Estimates, from a fitted model

For each compound: ML-estimated shear modulus [GPa]; ML-estimated thermal conductivity [W/(cm K)]; ML-estimated enthalpy of formation [eV per atom]; ML-estimated volume per atom [Å^3]; ML-estimated bulk modulus K [GPa]
Ge0.9Ga0.1 40, 0.139, 0.00, 21.8, 68
NdZn5.99Mn0.1 48, 0.210, -0.30, 17.36, 82
CdSe0.024O2F0.216 31, 0.0227, -1.0, 13.21, 109
Mg0.99Mn0.01O2H2 37, 0.157, -1.9, 8.19, 40.8
La0.85Ce0.15N0.94 (space group Fm-3m) 57, 0.0202, -1.6, 17.98, 115
Ce0.0534Al0.8366B2 (space group P6/mmm) 120, 0.96, -0.23, 8.97, 170
Nd0.2La1.8C2.566 39, 0.0234, -0.37, 18.54, 82
Ti6GaPdC4 110, 0.113, -0.9, 12.19, 182